Machine-learning estimates, not calculations

Fm-3m Au(110) on P4132 Ta3Al2C(110); estimated r²SCAN+rVV10; work of separation W_sep: 4.11 J/m^2
thortveitite-structured Y2Si2O7 (111)/Cu (001) interface; estimated r²SCAN+rVV10 (remark: this method failed a lab check: a work of adhesion's change between two substrates); work of separation W_sep: 0.92 J/m^2
fluorite CaF2 (111) covered by cubic SrTe (100); estimated r²SCAN+rVV10; work of separation W_sep: 0.4 J/m^2
cubic CoGa (110) covered by orthorhombic CaAg (010); estimated r²SCAN+rVV10; work of separation W_sep: 1.95 J/m^2